Estimates, from a fitted model

ML-estimated bulk modulus B [GPa]:
Na5V3Sn4As7: 37.6
B8Ba4Br3Ga2NaO18: 60
tetragonal O4OsSi [No. 141]: 214
NaS0.03Cl0.97: 24.9
cubic Pr-Co-Ru compound PrCo12Ru4 [No. 204]: 181
Sr5Cr5Sb14: 49.6
Sc0.95Zr0.05F3.1 (scandium zirconium fluoride): 63
PtSi2 (platinum silicide): 171
Cl2CoO6: 23.1
LiRhF4 (lithium rhodium fluoride): 63
Ni9Ge4 (nickel germanide): 179
SrV4P12 (strontium vanadium phosphide): 118
RbGaPdF6: 51
TiNb2 [Fd-3m]: 149
Ti3H4S8: 24.5
Sr0.85Mg0.15Se (strontium magnesium selenide): 47.4
Li-Na compound LiNa2: 8.0
AgNb0.9Ta0.1F6: 27.1
YbCuO3: 148
H2O2Sr: 31.8
I2S4: 10.5
DyZnO3 (dysprosium zinc oxide): 161
ordered Sr1.5Ca0.5Cl4O13: 29.8